Surrogate-model predictions

crystal  symmetry  system  theory  remark  result
monoclinic ZrO2  P21/c  Al on Zr's site next to Si on Zr's site  surrogate HSE06  shallow levels aren't counted  double donor level (+2/+1) above E_v 0.43 eV
monoclinic HfO2  P21/c  (N_O–Re_Hf) defect complex  ML-estimated HSE06  shallow levels aren't counted  double donor level (+2/+1) above E_v 2.45 eV
4H-SiC  -  (Hf_Si–O_i) defect complex  ML-estimated HSE06  shallow levels aren't counted  transition level (0/−2) above E_v 2.46 eV